Surrogate-model predictions

With ML-predicted HSE06, we obtain for substitutional Na on the Al site directly beside a single In atom replacing Al in theta-Al2O3 (remark: shallow levels aren't counted) a 0/-1 level, VBM-referenced of 1.24 eV.